At the ML-r2SCAN+rVV10 level, Ag2ZnSnTe3Se in Cm shows an elastic constant (C11) of 71 GPa.

According to ML-r2SCAN+rVV10, orthorhombic As3Co3Ir4S9 in Pnma has an estimated least direct gap with spin-orbit coupling of 0.47 eV.

At the ML-r²SCAN level, monoclinic Ca2NbO6Ti in P2_1/c shows a net magnetic moment of 0.018 μB/atom.

According to ML-r²SCAN, Ca6Ir(CN2)2N3 in P21212 has an estimated least direct gap slope with log volume of 0.65 eV.